All values below are estimates from a machine-learned model of what the named method would give, not calculations or measurements. Some random noise has been added.

The ML-predicted HSE06 result for the pair binding strength (energy by which the neutral pair lies below its separate neutral constituents) of the nearest-neighbour pair of a single Si atom replacing S and Ca at a site normally held by W in monolayer WS2 is 1.2 eV.
The ML-predicted HSE06 functional places the binding energy for the Au_i defect next to an extra Na atom between lattice sites in ZnTe (remark: all defects neutral) at about 1.3 eV.
In the case of the nearest-neighbour configuration of one Sr atom in place of a host La atom and an extra Cu atom between lattice sites in La2O3 (P-3m1), the neutral-pair binding energy from ML-predicted HSE06 is 4.89 eV.
The ML-predicted HSE06 prediction for the binding energy (drop in energy from two distant neutral defects to one neutral pair) of Be on the Zr sublattice paired with the Si-on-O substitution at nearest-neighbour distance in ZrO2 (P21/c) is 4.2 eV.
